## Im-3m Fe(110) on Pbca ZnAs(100)
ML-r²SCAN+rVV10 results
remark: this method failed a lab check
work of separation: 2.51 J/m^2

## R-3c AlF3(10-14) on Pm-3m BaZrO3(110)
ML-r²SCAN+rVV10 results
remark: this method failed a lab check
work of separation: 2.00 J/m^2

## BaHCl(001) [P4/nmm] deposited on Ge(100) [Fd-3m]
ML-r²SCAN+rVV10 results
remark: this method failed a lab check
work of separation: 0.42 J/m^2

## P21/c LaTaO4(100) on Fm-3m BaS(100)
ML-r²SCAN+rVV10 results
remark: this method failed a lab check
work of separation: 0.72 J/m^2

## PbTiO3(110) [Pm-3m] deposited on MoTe2(0001) [P63/mmc]
ML-r²SCAN+rVV10 results
remark: this method failed a lab check
work of separation: 0.39 J/m^2

## ZnP2(001) [P43212] deposited on Zn2PN3(100) [Cmc21]
ML-r²SCAN+rVV10 results
remark: this method failed a lab check
work of separation: 1.19 J/m^2

## Fm-3m HoS(100) on P6/mmm YSi2(10-10)
ML-r²SCAN+rVV10 results
remark: this method failed a lab check
work of separation: 1.48 J/m^2

## P42/mnm RuO2(110) on P-6m2 MoP(10-10), fit 2
ML-r²SCAN+rVV10 results
remark: this method failed a lab check
work of separation: 1.92 J/m^2

## Ag(110) [Fm-3m] deposited on Rb2O(110) [Fm-3m], coincidence cell 3
ML-r²SCAN+rVV10 results
remark: this method failed a lab check
work of separation: 0.89 J/m^2

## Ag2O3(010) [Fdd2] deposited on Ba2TiSi2O8(100) [P4bm]
ML-r²SCAN+rVV10 results
remark: this method failed a lab check
work of separation: 1.40 J/m^2

## P63/mcm Y5Ge3(0001) on Pnma SrV2O6(001)
ML-r²SCAN+rVV10 results
remark: this method failed a lab check
work of separation: 2.91 J/m^2

## YSi2(001) [I41/amd] deposited on RbLaO2(10-14) [R-3m], coincidence cell 2
ML-r²SCAN+rVV10 results
remark: this method failed a lab check
work of separation: 0.99 J/m^2

## SrS(100) [Fm-3m] deposited on BiInO3(110) [Pna21]
ML-r²SCAN+rVV10 results
remark: this method failed a lab check
work of separation: 0.69 J/m^2

## ThCl4(100) [I41/amd] deposited on BP(111)B [F-43m]
ML-r²SCAN+rVV10 results
remark: this method failed a lab check
work of separation: 0.30 J/m^2

## Pnma PtGe(001) on P-4m2 AlInAs2(100) [zincblende (110)]
ML-r²SCAN+rVV10 results
remark: this method failed a lab check
work of separation: 1.29 J/m^2

## MoSe2(0001) [P63/mmc] deposited on MgAl2C2(10-11) [P-3m1]
ML-r²SCAN+rVV10 results
remark: this method failed a lab check
work of separation: 0.49 J/m^2